V(S) in In4SiAg2Se7S2 (Fdd2, #43) (in the growth that favours it most) was studied in ML-r²SCAN+rVV10 with HSE06 band edges (remark: further charges may be stable), where its defect formation energy E^f for a mid-gap Fermi level equals 1.13 eV.
Ga(i) in SnBa5Te6 (C2/m, #12) (in the growth that favours it most) was studied in ML-r²SCAN+rVV10 with HSE06 band edges (remark: further charges may be stable), where its defect formation energy E^f for a mid-gap Fermi level equals 1.25 eV.
Ru(Zn) in ZnCu2SiTeS3 (Cm, #8) (in the growth that favours it most) was studied in ML-r²SCAN with HSE06 band edges (remark: further charges may be stable), where its defect formation energy E^f for a mid-gap Fermi level equals 1.90 eV.
Within ML-r²SCAN with HSE06 band edges, Dy incorporated on the Cu sublattice in Cu2InNbS4 (I-4, #82) (Δμ at the growth limit of lowest defect ΔHf) (remark: further charges may be stable) is found to have a defect formation energy E^f for a mid-gap Fermi level of 2.56 eV.
Within an ML model of the study of a defect (r²SCAN+rVV10, against HSE06's band edges), H(i) in AlIn7As8 (F-43m, #216) (remark: further charges may be stable) is found to have a mid-gap defect formation energy in the most favourable chemical-potential limit of 1.59 eV.
Within an ML model of the study of a defect (r²SCAN+rVV10, against HSE06's band edges), C(Sb) in Sb4Se3S3 (Pmc21, #26) (remark: further charges may be stable) is found to have a mid-gap defect formation energy in the most favourable chemical-potential limit of 2.49 eV.
Within ML-r²SCAN with HSE06 band edges, interstitial Ag in CsSm(CO3)2 (C2/c) (in the growth that favours it most) (remark: further charges may be stable) is found to have a defect formation energy E^f for a mid-gap Fermi level of 2.15 eV.
Po(i) in Zn8TePo7 (F-43m, #216) (in the growth that favours it most) was studied in ML-r²SCAN with HSE06 band edges (remark: further charges may be stable), where its defect formation energy E^f for a mid-gap Fermi level equals 2.31 eV.
Si(C) in Al3Y2C5 (Pm, #6) (in the growth that favours it most) was studied in ML-r²SCAN with HSE06 band edges (remark: further charges may be stable), where its defect formation energy E^f for a mid-gap Fermi level equals 1.95 eV.
Within ML-r²SCAN with HSE06 band edges, C(O) in Cd2SO6H2 (C2/c, #15) (in the growth that favours it most) (remark: further charges may be stable) is found to have a defect formation energy E^f for a mid-gap Fermi level of 4.76 eV.
Within an ML model of the study of a defect (r²SCAN+rVV10, against HSE06's band edges), P on Si's site in Ge4SiSe6 (Cc) (remark: further charges may be stable) is found to have a mid-gap defect formation energy in the most favourable chemical-potential limit of 1.08 eV.
Se on Te's site in GaSiHgSb5Te8 (Cm) (in the growth that favours it most) was studied in ML-r²SCAN+rVV10 with HSE06 band edges (remark: further charges may be stable), where its defect formation energy E^f for a mid-gap Fermi level equals 0.17 eV.
Within ML-r²SCAN with HSE06 band edges, N(O) in In2Ca3Si3O12 (Ia-3d, #230) (in the growth that favours it most) (remark: further charges may be stable) is found to have a defect formation energy E^f for a mid-gap Fermi level of 2.91 eV.
H(i) in ruthenium monosilicide (P213, #198) was studied in an ML model of the study of a defect (r²SCAN, against HSE06's band edges) (remark: further charges may be stable), where its mid-gap defect formation energy in the most favourable chemical-potential limit equals 1.54 eV.
Within ML-r²SCAN with HSE06 band edges, S(H) in C9H16O5S (P21, #4) (in the growth that favours it most) (remark: further charges may be stable) is found to have a defect formation energy E^f for a mid-gap Fermi level of 1.87 eV.
Within ML-r²SCAN with HSE06 band edges, Ca(i) in Y2CaS4 (Pnma, #62) (in the growth that favours it most) (remark: further charges may be stable) is found to have a defect formation energy E^f for a mid-gap Fermi level of 1.16 eV.